Task: estimate the ML-r2SCAN shifted to the HSE06 gap result for GeMgNa<sub>2</sub>STe<sub>3</sub> (No. 31).
Answer: 589 nm birefringence 0.4

Q: What does ML-DFT (r2SCAN) give for BaHfIr<sub>2</sub>Zr (No. 119)?
A: The Debye temp. is 191 K.

Q: What does ML-r2SCAN+rVV10 give for a film of Ti<sub>2</sub>AlN(10-10) on Hf<sub>3</sub>Ge<sub>2</sub>(100)?
A: The contact potential difference Φ(film) − Φ(substrate) is 0.7 eV.

Task: estimate the ML-r2SCAN+rVV10 result for glassy Al<sub>64</sub>Sb<sub>15</sub>Te<sub>21</sub> (remark: a learned potential made the glass).
Answer: ⟨CN⟩ 5

Q: What does ML-DFT (r2SCAN) give for the (0001) surface of Co4Ga (R-3m)?
A: The directionally averaged tensile surface stress is 2.3 N/m.

Task: estimate the ML-r2SCAN+U result for O<sub>7</sub>W<sub>2</sub>Y<sub>2</sub> (No. 146).
Answer: C<sub>11</sub> 282 GPa

Q: What does ML-r2SCAN shifted to the HSE06 gap give for Cs<sub>4</sub>O<sub>5</sub>Rb<sub>2</sub>Zn<sub>2</sub> (No. 12)?
A: The maximum theoretical PV efficiency for a 0.5-micrometer-thick absorber (direct absorption only) is 3 %.

Task: estimate the ML-DFT (r2SCAN) result for Hf<sub>5</sub>In<sub>13</sub>Rh<sub>6</sub>Sc<sub>15</sub>Zr<sub>3</sub> (No. 71).
Answer: rms electron group velocity at E<sub>F</sub> 2.5 ×10⁵ m/s